compound  method  remark  static dielectric constant
amorphous Hf46Pt27Ge27 oxide  ML-DFT-r2SCAN  a learned potential made the glass  13.8
non-crystalline SiO2-La2O3 (molar ratio 94.7:5.3)  ML-DFT-r2SCAN  a learned potential made the glass  5.22